ML-r2SCAN predicts that SnPbRb4Ge2 in I-4 has a ρ of 4.3 g/cm^3.
ML-r2SCAN gives Au4Pt3Ag3La2 in P6/mmm an Im ε_inter at ħω = 1.25 eV of 25.
ML-HSE06 predicts that Ag2LiCs3H6 in P-3m1 has an estimated E_g (direct) of 3.2 eV.
ML-r2SCAN+rVV10 shifted to the HSE06 gap gives CdMgS2 in I-42d a long-wavelength Δn of 0.008.